Q: What does ML-HSE06 with spin-orbit coupling where it matters, averaged at 300 K, over all directions give for Co2BPSe6 in P21/c (carriers: holes)?
A: The mean hole mass in HSE06 is 1.20 mₑ.